Estimates, from a fitted model

# ML-estimated fundamental gap [eV]; ML-estimated formation enthalpy [eV/atom]; ML-estimated highest zone-centre phonon frequency [cm⁻¹]
KSr₀.₃Sn₀.₇PS₄ (Pnma, no. 62): 2.58 -0.90 550
PH₄O₄F: 7.89 -1.64 3400
CaCl₂H₂O₇ (C2/c, no. 15): 7.62 -0.85 1900
CaO₄C₃: 4.09 -1.54 1900
Li3Zn(FeO2)5: 1.93 -1.89 690
Ca₂MgN₂: 2.44 -0.94 560
Gd₂CF₂: 1.17 -2.60 520
ReC5IN5: 3.64 0.38 2400
LiCuAs₂S₄: 1.74 -0.46 430
Ti₀.₉Gd₀.₁O₂: 3.25 -3.33 860
Ba2W0.2Sb1.8Se3O2: 1.62 -1.68 660
Si₀.₇₅C₀.₂₅: 1.13 0.00 740
F-43m Be0.6Zn0.4Se: 3.83 -0.89 520
Ag₀.₉Cs₀.₁Bi₅Te₈: 0.19 -0.19 140
TlIn₅O₈: 2.98 -1.78 650
Ta₂Sn₂S₇: 1.00 -0.84 400